crystal & space group & system & theory & remark & result \\
\hline
rhombohedral Ni$_{2}$Pd$_{2}$Pt intermetallic & R$\bar{3}$m & - & ML-DFT (r2SCAN) & - & fraction of daylight transmitted by a 10-nm-thick film 21.6 % \\
monoclinic barium chromium nitride Ba$_{5}$CrN$_{5}$(311) surface & C2/m & - & ML-DFT (r2SCAN) & - & directionally averaged tensile surface stress 0.30 N/m \\
tetragonal LaVO$_{4}$ (lanthanum vanadate) & I4$_{1}$/amd & (101) surface & ML-DFT (r2SCAN) & - & predicted surface electronic gap 3.27 eV \\
tetragonal Sc$_{3}$Rh$_{2}$In intermetallic & P4/mmm & - & ML-DFT (r2SCAN) & - & optical absorption per unit volume of a small spherical particle in water between 400 and 700 nm 17.6 μm²/μm³ \\
orthorhombic In$_{2}$MnO$_{12}$Rh$_{2}$V & Pmmn & - & ML-DFT (r2SCAN) & - & saturation magnetisation μ_0M_s 0.047 T \\
monoclinic As$_{2}$IO$_{8}$Zr & C2/m & - & ML-r2SCAN+U & - & minimum lattice thermal conductivity 0.86 W/(m K) \\
trigonal Sr$_{12}$InAg$_{2}$Sn intermetallic & P$\bar{3}$m1 & - & ML-DFT (r2SCAN) & - & 11 component of the elastic stiffness tensor in Voigt notation 32 GPa \\
triclinic tin tungsten fluoride Sn$_{2}$WF$_{8}$ & P$\bar{1}$ & - & ML-r2SCAN+U+rVV10 & - & lattice vibrational free energy at 50 K 42.8 meV atom⁻¹ \\
orthorhombic indium oxide InO$_{2}$ & Cccm & - & ML-HSE06, on the structure from r2SCAN, of the electrons alone, at long wavelengths & - & refr. index 1.93 \\
orthorhombic Cl$_{2}$IORb$_{5}$ & P2$_{1}$2$_{1}$2$_{1}$ & - & ML-r2SCAN+rVV10 shifted to the HSE06 gap & - & optical constant n at 589 nm 1.65 \\
monoclinic Ge$_{2}$Mo$_{11}$OsPtW$_{2}$ & C2 & - & ML-DFT (r2SCAN) & - & spectral reflectance R(λ) at 450 nm 59.7 % \\
tetragonal InP$_{2}$Pt$_{7}$Te$_{2}$ & I4/mmm & - & ML-DFT (r2SCAN) & - & spectral reflectance R(λ) at 650 nm 64.2 % \\
rhombohedral Ge$_{2}$Te$_{4}$U$_{2}$Zr$_{3}$ & R$\bar{3}$m & - & ML-r2SCAN+rVV10 & - & atomization energy per atom 5.33 eV/atom \\
orthorhombic calcium zinc oxide CaZn$_{2}$O$_{3}$ & Immm & Te atom occupying an O lattice site, in the growth that favours it most & ML-r2SCAN with HSE06 band edges & further charges may be stable & formation energy E$_{f}$ of the defect with charge +2 for a Fermi level at the top of the valence band 1.28 eV \\
tetragonal CuNaSiTe$_{4}$Zn & I$\bar{4}$ & - & ML-HSE06+D3 & - & predicted energy gap including spin-orbit interaction 1.44 eV \\
monoclinic ordered BaSe$_{0.5}$S$_{0.5}$ & Pc & - & ML-r2SCAN+rVV10 shifted to the HSE06 gap & - & α at 589 nm (direct transitions only) 0.0 per μm \\